Within ML-HSE06 hybrid DFT, La vacancy in LaPCu2O2At2 (P4mm) (remark: further charges may be stable) is found to have a (-/0) thermodynamic transition level above the valence band edge of 0.00 eV.
BaLaSi2Al2 (#164) was studied in ML-r2SCAN meta-GGA, where its plasma energy equals 3.45 eV.
Within ML-r2SCAN+rVV10, a-P0.4In0.32Sn0.24Zn0.04O2 (remark: a learned potential made the glass) is found to have a per-atom formation energy of -2.09 eV per atom.
Within ML-r2SCAN meta-GGA, a neutral missing Sc atom (VSc) in ScTh2PN2S (#160) (scandium-rich environment) is found to have an E_form of 6.80 eV.
a-Hf0.83Nb0.17Ox was studied in ML-r2SCAN with HSE06's shift (remark: a learned potential made the glass; this method failed a lab check), where its predicted optical gap E_opt from Tauc extrapolation equals 4.41 eV.
Au(111) on top of C49-type TiSi2(001) was studied in ML-r2SCAN+rVV10 (remark: this method failed a lab check), where its W_sep equals 2.56 J m-2.
Within ML-r2SCAN meta-GGA, MoO3 (molybdenum trioxide) (#33) (remark: without LO-TO splitting) is found to have an ω_max(Γ) of 1044 cm^-1.
Within ML-HSE06 hybrid DFT, NaTl6Ga7S14 (#148) is found to have a predicted band-gap energy of 2.71 eV.
La2OS2(111) surface (#36) was studied in ML-r2SCAN meta-GGA, where its IP equals 5.14 eV.
Within ML-r2SCAN meta-GGA, SeBa2F2(110) surface (#109) is found to have an IP of 3.92 eV.
AgScO(MoO4) (C2/c) was studied in ML-HSE06 hybrid DFT, where its predicted band-gap energy equals 3.09 eV.
Within ML-r2SCAN meta-GGA, Ga3Ca on amorphous ZrO2 (remark: a learned potential made the glass; this method failed a lab check) is found to have a Φ_m,eff of 3.57 eV.
A C-on-Sb substitution (CSb) in GaSb (gallium antimonide) (#186) (under the most favorable growth conditions for the defect) was studied in ML-r2SCAN+rVV10 with HSE06 band edges (remark: further charges may be stable), where its midgap formation energy equals 1.87 eV.
Li3TlNiZn3P4 (#156) was studied in ML-r2SCAN meta-GGA, where its predicted band-gap energy equals 0.00 eV.
Within ML-r2SCAN+rVV10 with HSE06 band edges, AgMg(110) on top of LaScO3(010) is found to have an electron injection barrier of 2.33 eV.
Within ML-RPBE, Tm3Ni6Zn2(110) surface (#229) is found to have a RPBE ΔE_ads(*C) of 1.52 eV.
The (201) surface of AlGe2Se6 (C222) was studied in ML-RPBE, where its RPBE ΔE_ads(*N) equals 1.40 eV.
Within ML-r2SCAN+rVV10, CrB-type TaB(010) on top of sulvanite-type Cu3TaTe4(100) (remark: this method failed a lab check) is found to have a W_sep of 2.19 J m-2.
ZrTa5C5(31-1) surface (#8) was studied in ML-r2SCAN meta-GGA, where its workfunction equals 3.55 eV.
amorphous Hf59Si21Sr20 oxide was studied in ML-r2SCAN+rVV10 (remark: a learned potential made the glass), where its per-atom formation energy equals -3.52 eV per atom.
Within ML-r2SCAN meta-GGA, Sc6Ir2Ga (#12) is found to have a formation energy per atom of -0.66 eV per atom.
Within ML-r2SCAN with hybrid band edges, amorphous Y2O3 on top of SiGe (remark: a learned potential made the glass; this method failed a lab check) is found to have a conduction-band offset ΔE_c (insulator relative to the semiconductor) of 1.87 eV.
Mn2Fe3Ge(10-13) surface (#194) was studied in ML-r2SCAN meta-GGA, where its surface energy per unit area equals 1.87 J m-2.
Within ML-r2SCAN+rVV10, Li4HfTe4 (#137) is found to have a predicted band-gap energy of 2.53 eV.